Estimated by a model fitted to DFT

monoclinic HfO2 (space group P21/c), 1NN complex of the Cu interstitial with one W atom in place of a host Hf atom / ML-estimated HSE06 / binding energy (positive if they attract) (W_Hf(-1) + Cu_i(+1) → W_Hf–Cu_i(0)) 0.87 eV